Machine-learning estimates, not calculations

| compound | functional | remark | work of separation [J/m²] |
|---|---|---|---|
| tetragonal CuInSe2 (110) covered by hexagonal TiSe (10-10) | ML-estimated r2SCAN+rVV10 | this method failed a lab check: work of separation | 0.75 |